What's the ML-estimated Debye temperature of CaPPt? It's 290 K.

The accepted ML-estimated bandgap of I4/m Ca₂TiIrO₆ is 0.14 eV.

We take the ML-estimated volume per atom of ScSi₃Co to be 14.89 Å^3.

The ML-estimated work function of CaCd(SeCN)4 is 5.3 electron volts.

RT ML-estimated longitudinal sound velocity of Cu₂Ga₀.₂Ge₀.₈Se₃: 3800 m/s

In MgAl2Se4 the ML-estimated band gap is 4.12 eV at room temperature.

In the case of Sb2Se1.6S1.4 [Pnma], the room-temperature ML-estimated fundamental band gap is 1.42 eV.

As a reference point, NaZnVO₄ has an ML-estimated static dielectric constant of 7.8.